Estimates for ideal, clean interfaces

| Formula | Method | Remark | Work of separation [J/m²] |
|---|---|---|---|
| Pb(111) coating on Ca-terminated CaZrO3(010) | ML-r2SCAN+rVV10 | this method failed a lab check: a work of adhesion's change between two substrates | 0.56 |
| rhombohedral Ni3S2(01-12) on orthorhombic CoGe2(111) | ML-r2SCAN+rVV10 | - | 2.4 |
| cubic ZrRu(100) on hexagonal Y5Ge3(10-10) | ML-r2SCAN+rVV10 | - | 3.71 |
| Au(001) coating on Ca-terminated CaSnO3(010) | ML-r2SCAN+rVV10 | this method failed a lab check: a work of adhesion's change between two substrates | 0.89 |
| tetragonal CuAl2(110) on tetragonal Ba2CaWO6(001) | ML-r2SCAN+rVV10 | this method failed a lab check: work of separation | 1.59 |
| hexagonal WC(10-10) on hexagonal Pt2Si3(0001) | ML-r2SCAN+rVV10 | - | 3.25 |
| cubic HoRh(111) on cubic FeRh(111) | ML-r2SCAN+rVV10 | - | 3.91 |
| cubic ZnAl2S4(100) on HfO2(100) [Pca2_1] | ML-r2SCAN+rVV10 | - | 1.24 |
| orthorhombic ScSi(010) on hexagonal Cr2AlC(10-10) | ML-r2SCAN+rVV10 | - | 1.81 |
| V(110) coating on LaOCl(001) | ML-r2SCAN+rVV10 | this method failed a lab check: a work of adhesion's change between two substrates | 0.94 |
| Ba(110) on WB(112) (α-MoB structure) | ML-r2SCAN+rVV10 | this method has passed no lab check, and failed one on pairs that react | 2.09 |
| trigonal Sc2C(01-11) on orthorhombic TiGe2(111) | ML-r2SCAN+rVV10 | - | 2.44 |
| cubic HoHg(111) on hexagonal AlN(10-10) | ML-r2SCAN+rVV10 | this method failed a lab check: work of separation | 2.38 |
| tetragonal MgTa2O6(100) on orthorhombic Na2PtO2(001) | ML-r2SCAN+rVV10 | - | 1.41 |
| tetragonal Rb2HgO2(001) on cubic Rb2Te(110) | ML-r2SCAN+rVV10 | - | 0.19 |
| rhombohedral PdCoO2(01-15) on cubic BeS(100) | ML-r2SCAN+rVV10 | this method failed a lab check: work of separation | 2.15 |